Machine-learning estimates, not calculations

{"compound": "monoclinic HfO2", "space_group": "P21/c", "system": "substitutional Al on the Hf sublattice next to Te at an O site", "method": "ML-estimated HSE06", "remark": "shallow levels aren't counted", "ε(+1/-1) referenced to the valence band edge [eV]": 2.43}
{"compound": "wurtzite AlN", "space_group": "P63mc", "system": "Nb on Al's site next to Se on N's site", "method": "surrogate HSE06", "binding energy (positive if they attract) (Nb_Al(-1) + Se_N(0) → Nb_Al–Se_N(-1)) [eV]": 1.86}
{"compound": "hexagonal La2O3", "system": "Al_La-Ga_O pair", "method": "ML-HSE06", "charge-neutral pair binding energy [eV]": 1.43}
{"compound": "C", "system": "As_C bound to a nearest-neighbour C vacancy in the +1 charge state, diamond-cubic", "method": "ML-estimated r2SCAN", "migration barrier [eV]": 8.83}
{"compound": "monoclinic ZrO2", "system": "Ga on the Zr sublattice and Zr on the O sublattice on neighbouring sites", "method": "ML-estimated HSE06", "stabilization energy of the pair in Ga_Zr(-1) + Zr_O(+6) → Ga_Zr–Zr_O(+5) [eV]": 2.92}
{"compound": "2H-WS2", "system": "complex of one In atom in place of a host W atom and substitutional Al on the W site at nearest-neighbour separation", "method": "surrogate HSE06", "remark": "shallow levels aren't counted", "ε(-2/-3) referenced to the valence band edge [eV]": 0.93}
{"compound": "bulk 2H-MoS2", "system": "Ca substituting for Mo paired with a vacant Mo site", "method": "ML-estimated HSE06", "binding energy, neutral complex from neutral partners [eV]": 2.41}
{"compound": "4H-SiC", "system": "oxygen at a silicon site paired with platinum replacing a carbon atom", "method": "estimated HSE06", "energy gain upon O_Si(+1) + Pt_C(+1) → O_Si–Pt_C(+2) [eV]": 2.65}
{"compound": "BAs", "space_group": "F-43m", "system": "Au atom at an interstitial site in the +1 charge state, zinc-blende", "method": "estimated r2SCAN", "migration energy [eV]": 1.18}
{"compound": "wurtzite ZnO", "system": "first-neighbour pair formed by one Sb atom in place of a host Zn atom and the Zr_Zn substitutional defect", "method": "estimated HSE06", "binding energy (positive if they attract) (Fermi level at the valence band's top) [eV]": -2.26}
{"compound": "TaN", "space_group": "P-6m2", "system": "vacancy-mediated C_Ta (V_Ta partner), WC-type", "method": "estimated r2SCAN", "energy barrier for diffusion (excluding formation) [eV]": 3.43}
{"compound": "HfZrO4", "space_group": "Pc", "system": "Ge on Hf's site next to Y on Zr's site, an ordered alloy", "method": "ML-estimated HSE06", "binding energy with the Fermi level at the conduction band's bottom [eV]": -0.16}